Mg₄In₂Cu₁₀Ni₅B₆W₃ (#123) / ML-r2SCAN / reflectance at 450 nm: 52.2 %
Sn₂ZnSc₆ (#189) / ML-r2SCAN / reflectance at 450 nm: 41.5 %
MoTiSi₂ (#55) / ML-r2SCAN / reflectance at 450 nm: 46.4 %
Hf7In6Si6B2Ir27 (P-4m2) / ML-r2SCAN / reflectance at 450 nm: 49.5 %
Ga₂AgSc₂ (#127) / ML-r2SCAN / reflectance at 450 nm: 47.0 %
Cu₁₂Ta₁₂ZrHf₇ (#129) / ML-r2SCAN / reflectance at 450 nm: 50.5 %
AuGa₂Hf₂Ba (#71) / ML-r2SCAN / reflectance at 450 nm: 46.7 %
SbTe (#225) / ML-r²SCAN+rVV10 / reflectance at 450 nm: 91.0 %
Pt₃Pd₂Cu₅₀Zn₂Ba₃ (#12) / ML-r2SCAN / reflectance at 450 nm: 56.3 %
AlCr₃PdIr₃ (#146) / ML-r2SCAN / reflectance at 450 nm: 59.4 %
Sc4Co3P4Ru3Pt2 (P4/mmm) / ML-r2SCAN / reflectance at 450 nm: 47.9 %
Al₃B₂ (#166) / ML-r2SCAN / reflectance at 450 nm: 68.0 %
VHf₄C₃As₂ (#164) / ML-r2SCAN / reflectance at 450 nm: 40.9 %
Y2Hf6AlGa12 (Cm) / ML-r2SCAN / reflectance at 450 nm: 50.7 %
Zr5In9Cu6Ru20 (R-3m) / ML-r2SCAN / reflectance at 450 nm: 53.0 %
Au₅Pd₄ (#71) / ML-r2SCAN / reflectance at 450 nm: 52.8 %
Pt₁₈GaAlMg₄ (#123) / ML-r2SCAN / reflectance at 450 nm: 64.9 %
MgAg₂SbSe₄ (#121) / ML-r²SCAN+rVV10 / reflectance at 450 nm: 26.2 %
PtY₃Te (#38) / ML-r²SCAN+rVV10 / reflectance at 450 nm: 34.7 %
La2AgGa2 (P4/mbm) / ML-r2SCAN / reflectance at 450 nm: 53.7 %
Ga6CoRh (R-3) / ML-r2SCAN / reflectance at 450 nm: 54.2 %
Cu₆₃Os (#225) / ML-r2SCAN / reflectance at 450 nm: 62.9 %
Bi₃GaHf₂ (#115) / ML-r2SCAN / reflectance at 450 nm: 52.6 %
Pt8CoBi2 (C2/m) / ML-r2SCAN / reflectance at 450 nm: 60.5 %